Estimates from a network trained on simulations (not simulated directly).

* Mg(0001) on BN(0001) (layered boron nitride structure): ML-r²SCAN+rVV10 (remark: this method failed a lab check) ideal work of separation 0.2 J m⁻²
* NiSi(210)/Pd(111) interface: ML-r²SCAN+rVV10 (remark: this method failed a lab check) ideal work of separation 4.0 J m⁻²
* PbF2(111)/Al3Sc(111) interface: ML-r²SCAN+rVV10 (remark: this method failed a lab check) ideal work of separation 0.9 J m⁻²
* Mo(110) on La2O3(0001) (A-type sesquioxide structure): ML-r²SCAN+rVV10 (remark: this method failed a lab check) ideal work of separation 1.6 J m⁻²
* Ta-terminated Ta2N(10−11)/Co(0001) interface: ML-r²SCAN+rVV10 (remark: this method failed a lab check) ideal work of separation 4.7 J m⁻²
* Ta(110) on CaTiO3(001) (orthorhombic perovskite structure): ML-r²SCAN+rVV10 (remark: this method failed a lab check) ideal work of separation 2.3 J m⁻²
* Ta(110) on Si-ended W5Si3(110) (W5Si3 structure): ML-r²SCAN+rVV10 (remark: this method failed a lab check) ideal work of separation 4.4 J m⁻²
* Bi(0001) on Si-ended Mo3Si(110) (A15 structure): ML-r²SCAN+rVV10 (remark: this method failed a lab check) ideal work of separation 1.1 J m⁻²
* WSi2(110)/Mo(110) interface: ML-r²SCAN+rVV10 (remark: this method failed a lab check) ideal work of separation 5.0 J m⁻²
* TiAl(101) on Li2SiO3(100) (lithium metasilicate structure): ML-r²SCAN+rVV10 (remark: this method failed a lab check) ideal work of separation 0.6 J m⁻²
* Pt(111) on Ta-ended TaN(10−12) (tungsten carbide structure): ML-r²SCAN+rVV10 (remark: this method failed a lab check) ideal work of separation 5.3 J m⁻²
* Ta-terminated tungsten carbide-structured TaN(10−12)/Zr(0001) interface: ML-r²SCAN+rVV10 (remark: this method failed a lab check) ideal work of separation 4.0 J m⁻²